# Machine-learning estimates for known or invented materials (not simulated directly)

We ran ML-HSE06 on BaSrPtO4 (space group I4mm) and found that its estimated band gap is 1.04 eV.
When amorphous Ge21Si22As11Se46 (at.%) is calculated with ML-r²SCAN with HSE06's shift (remark: a learned potential made the glass; this method failed a lab check), the estimated Tauc gap is 1.34 eV.
When Ti3PtSb8 (space group P2/m) is calculated with ML-r2SCAN, the shear modulus is 48.8 GPa.
We ran ML-r2SCAN on amorphous Ta65Ge35 oxide (remark: a learned potential made the glass) and found that its static dielectric constant is 13.3.